Machine-learning estimates, not calculations

ML-HSE06 predicts that a Cu interstitial paired with an O_i interstitial in polar orthorhombic HfO2 has a pair binding energy at total charge +2 of 0.21 eV.
estimated HSE06 predicts that Be on Hf's site next to Li on Zr's site in HfZrO4 (space group Pc) (an ordered alloy) has a neutral binding energy of 1.7 eV.